{"compound": "Ca₃LaSb₃", "space_group": "R-3", "system": "300 K", "method": "ML-r2SCAN+rVV10", "isotopically pure lattice thermal conductivity [W/(m K)]": 2.18}
{"compound": "SrAlZrN3", "space_group": "C2/m", "method": "ML-DFT (r2SCAN)", "mean lattice thermal conductivity with one isotope of each element at 300 K by the Boltzmann equation in r2SCAN [W/(m K)]": 6.9}
{"compound": "Li₃AgCl₄", "space_group": "Pmn2₁", "system": "300 K", "method": "ML-DFT (r2SCAN)", "isotopically pure lattice thermal conductivity [W/(m K)]": 1.29}
{"compound": "YIn2BiB4O12", "space_group": "P-42m", "system": "at 300 K", "method": "ML-DFT (r2SCAN)", "isotopically pure lattice thermal conductivity [W/(m K)]": 4.5}
{"compound": "KCrMo₂O₈", "space_group": "P-3m1", "system": "300 K", "method": "ML-r2SCAN+U", "isotopically pure lattice thermal conductivity [W/(m K)]": 2.01}
{"compound": "Y₃ScO₆", "space_group": "R3", "system": "300 K", "method": "ML-r2SCAN+U", "isotopically pure lattice thermal conductivity [W/(m K)]": 9.8}
{"compound": "Y₂BiInS₆", "space_group": "Ibca", "system": "temperature: 300", "method": "ML-r2SCAN+rVV10", "mean lattice thermal conductivity with one isotope of each element at 300 K by the Boltzmann equation in r2SCAN [W/(m K)]": 2.20}
{"compound": "Sr₂AuTaO₆", "space_group": "P2₁", "system": "temperature: 300", "method": "ML-DFT (r2SCAN)", "mean lattice thermal conductivity with one isotope of each element at 300 K by the Boltzmann equation in r2SCAN [W/(m K)]": 2.78}
{"compound": "Ba₆N₃IBr₂", "space_group": "P-3m1", "system": "temperature: 300", "method": "ML-DFT (r2SCAN)", "mean lattice thermal conductivity with one isotope of each element at 300 K by the Boltzmann equation in r2SCAN [W/(m K)]": 1.09}
{"compound": "LiYGe", "space_group": "F-43m", "system": "temperature: 300", "method": "ML-DFT (r2SCAN)", "mean lattice thermal conductivity with one isotope of each element at 300 K by the Boltzmann equation in r2SCAN [W/(m K)]": 10.9}
{"compound": "MgTbP₂S₆", "space_group": "P-1", "system": "300 K", "method": "ML-DFT (r2SCAN)", "isotopically pure lattice thermal conductivity [W/(m K)]": 1.61}
{"compound": "Na2AlGaSnSe6", "space_group": "I-4", "method": "ML-r2SCAN+rVV10", "mean lattice thermal conductivity with one isotope of each element at 300 K by the Boltzmann equation in r2SCAN [W/(m K)]": 0.78}
{"compound": "CsLi₂PSe₄", "space_group": "I-42m", "system": "300 K", "method": "ML-r2SCAN+rVV10", "isotopically pure lattice thermal conductivity [W/(m K)]": 1.23}
{"compound": "MnHfO₄", "space_group": "P2₁/c", "system": "300 K", "method": "ML-r2SCAN+U", "isotopically pure lattice thermal conductivity [W/(m K)]": 11.0}
{"compound": "natrotantite (Na₂Ta₄O₁₁)", "system": "300 K", "method": "ML-DFT (r2SCAN)", "isotopically pure lattice thermal conductivity [W/(m K)]": 1.98}
{"compound": "SrCdZn₂O₄", "space_group": "Cm", "method": "ML-DFT (r2SCAN)", "mean lattice thermal conductivity with one isotope of each element at 300 K by the Boltzmann equation in r2SCAN [W/(m K)]": 3.9}
{"compound": "LaCoSeO₆", "space_group": "P312", "system": "300 K", "method": "ML-r2SCAN+U", "isotopically pure lattice thermal conductivity [W/(m K)]": 10.3}
{"compound": "wurtzite-derived Zn₃WN₄", "system": "300 K", "method": "ML-DFT (r2SCAN)", "isotopically pure lattice thermal conductivity [W/(m K)]": 40}
{"compound": "FrLiCdTe2", "space_group": "I-4m2", "system": "at 300 K", "method": "ML-r2SCAN+rVV10", "isotopically pure lattice thermal conductivity [W/(m K)]": 1.12}
{"compound": "BCoTeO₆", "space_group": "P-31c", "system": "300 K", "method": "ML-r2SCAN+U", "isotopically pure lattice thermal conductivity [W/(m K)]": 27.6}
{"compound": "MgHf₂O₂(PO₄)₂", "space_group": "P2₁/c", "system": "300 K", "method": "ML-DFT (r2SCAN)", "isotopically pure lattice thermal conductivity [W/(m K)]": 4.7}
{"compound": "Al3AsS3", "space_group": "Cm", "system": "at 300 K", "method": "ML-r2SCAN+rVV10", "isotopically pure lattice thermal conductivity [W/(m K)]": 17.5}
{"compound": "lutetium niobate", "space_group": "Pm", "system": "300 K", "method": "ML-DFT (r2SCAN)", "isotopically pure lattice thermal conductivity [W/(m K)]": 4.7}
{"compound": "Sr2Ca3Mg3Bi6", "space_group": "Pna21", "system": "at 300 K", "method": "ML-r2SCAN+rVV10", "isotopically pure lattice thermal conductivity [W/(m K)]": 1.04}
{"compound": "arsenic tritelluride", "space_group": "Cmc2₁", "system": "temperature: 300", "method": "ML-DFT (r2SCAN)", "mean lattice thermal conductivity with one isotope of each element at 300 K by the Boltzmann equation in r2SCAN [W/(m K)]": 1.03}
{"compound": "Sr₂VS₃", "space_group": "Pnma", "system": "300 K", "method": "ML-r2SCAN+rVV10", "isotopically pure lattice thermal conductivity [W/(m K)]": 3.3}
{"compound": "MgCdGe₂Sb₄", "space_group": "I-4", "system": "300 K", "method": "ML-r2SCAN+rVV10", "isotopically pure lattice thermal conductivity [W/(m K)]": 5.9}
{"compound": "BaGdAuSe₃", "space_group": "Cmcm", "method": "ML-DFT (r2SCAN)", "mean lattice thermal conductivity with one isotope of each element at 300 K by the Boltzmann equation in r2SCAN [W/(m K)]": 1.15}
{"compound": "Cs₆Rb₂ZrSnO₈", "space_group": "Pc", "method": "ML-DFT (r2SCAN)", "mean lattice thermal conductivity with one isotope of each element at 300 K by the Boltzmann equation in r2SCAN [W/(m K)]": 0.50}
{"compound": "Y₃In₅O₁₂", "space_group": "Ia-3d", "method": "ML-DFT (r2SCAN)", "mean lattice thermal conductivity with one isotope of each element at 300 K by the Boltzmann equation in r2SCAN [W/(m K)]": 2.08}
{"compound": "MgSb₂B₂O₇", "space_group": "R32", "system": "300 K", "method": "ML-DFT (r2SCAN)", "isotopically pure lattice thermal conductivity [W/(m K)]": 4.5}
{"compound": "CuBS₂", "space_group": "R3c", "method": "ML-r2SCAN+rVV10", "mean lattice thermal conductivity with one isotope of each element at 300 K by the Boltzmann equation in r2SCAN [W/(m K)]": 2.19}